## amorphous La₀.₇₅Sr₀.₂₅O₁.₃₇₅
ML-DFT (r2SCAN) results
remark: a learned potential made the glass
static dielectric constant: 22.6

## amorphous AlZrOxNy (Al:Zr = 87:13, O:N = 72:28)
ML-DFT (r2SCAN) results
remark: a learned potential made the glass
static dielectric constant: 11.1

## amorphous Y₀.₇Al₀.₁₄Na₀.₀₈Ti₀.₀₈O₁.₄₆
ML-DFT (r2SCAN) results
remark: a learned potential made the glass
static dielectric constant: 16.9

## amorphous In₀.₈Mg₀.₁₁Al₀.₀₉O₁.₄₄₅
ML-DFT (r2SCAN) results
remark: a learned potential made the glass
static dielectric constant: 15.0

## amorphous Si₀.₈₃Zr₀.₀₉B₀.₀₈O₁.₉₆
ML-DFT (r2SCAN) results
remark: a learned potential made the glass
static dielectric constant: 4.36

## amorphous Hf69Al26Mg5 oxide
ML-DFT (r2SCAN) results
remark: a learned potential made the glass
static dielectric constant: 16.4

## amorphous SiMgBOxNy (Si:Mg:B = 54:43:3, O:N = 68:32)
ML-DFT (r2SCAN) results
remark: a learned potential made the glass
static dielectric constant: 8.1

## amorphous As₅₁S₃₄Se₁₅
ML-DFT (r2SCAN) results
remark: a learned potential made the glass
static dielectric constant: 10.3